Machine-learning estimates, not calculations

ML-r2SCAN+rVV10 predicts that Cu$_3$Au(111) on an Y$_2$Si$_2$O$_7$(111) (thortveitite type) substrate (remark: this method failed a lab check: a work of adhesion's change between two substrates) has an ideal work of separation (W$_{sep}$) of 0.81 J/m^2.
ML-r2SCAN+rVV10 gives a Pm$\bar{3}$m HfIr$_3$(110)/Pnnm Pd$_2$B(101) stack a separation work of 4.64 J/m^2.
ML-r2SCAN+rVV10 gives an I4/mcm Mo$_5$Si$_3$(110)/P6/mmm SrPd$_5$(0001) stack a separation work of 4.16 J/m^2.
ML-r2SCAN+rVV10 gives a Fm$\bar{3}$m Au(110)/Fm$\bar{3}$m Ni(110) stack a separation work of 3.05 J/m^2.
ML-r2SCAN+rVV10 gives an Im$\bar{3}$m W(110)/R$\bar{3}$ BiI$_3$(01$\bar{1}$2) stack (remark: this method failed a lab check: work of separation) a separation work of 1.77 J/m^2.
ML-r2SCAN+rVV10 gives a Fd$\bar{3}$m YPt$_2$(111)/Cmce KO(010) stack (remark: this method failed a lab check: work of separation) a separation work of 1.38 J/m^2.
ML-r2SCAN+rVV10 gives P63/mmc Nd(0001) on Pm-3m RuAl(110) a separation work of 3.41 J/m^2.
ML-r2SCAN+rVV10 gives Ir(111) on Ni2B(112) (CuAl2 structure) (remark: this method has passed no lab check, and failed one on pairs that react) an ideal work of separation (W$_{sep}$) of 4.54 J/m^2.